a-ZrO2–Au3Y interface by ML-r2SCAN (remark: a learned potential made the glass; this method failed a lab check) -> effective work function (EWF) 3.92 eV
a-HfO2–Rh3Pb interface by ML-r2SCAN (remark: a learned potential made the glass; this method failed a lab check) -> effective work function (EWF) 4.44 eV